Estimates, from a fitted model

Columns: ML-estimated direct band gap [eV]; ML-estimated high-frequency dielectric constant; ML-estimated characteristic Debye temperature [kelvins]; ML-estimated Young's modulus [GPa]; ML-estimated shear modulus [GPa]
NaHf₂Tl₃As₄Se₁₂, 1.42 9 161 33.8 13.5
Ag₂In₂S₃Te, 1.46 6.7 187 40.2 14.6
Al₀.₈₉NO, 5.67 3.2 790 224 90
SrTmAgSe₃, 2.44 6.5 217 69 27.2
Li₂O₁₁V₄, 2.39 4.7 441 82 32.5
I4̄ ZnAlInTe₄, 1.74 7.9 198 47.0 18.8
Si₂Se, 1.36 9 315 62 25.0
Zr₃TlP₃Cl₆, 2.07 5.5 207 39.1 15.3
Ba0.5Mn0.005Sn0.995Pb0.5O3, 3.68 4.6 435 204 83
Si₀.₆Ge₀.₄O₂, 7.03 2.6 480 87 38.5
Mn₀.₄Fe₁.₆O₃, 1.86 6.2 537 182 66
SrBrI, 5.48 3.7 156 29.2 11.6
In₀.₅₉Ga₀.₄₁As, 0.85 12 268 84 33.9
C2/c Na₂O₃Zr, 5.61 3.4 517 131 54
HoFeSn₃S₉, 1.42 7.5 270 63 25.1
NbPtSb, 1.13 17 240 139 52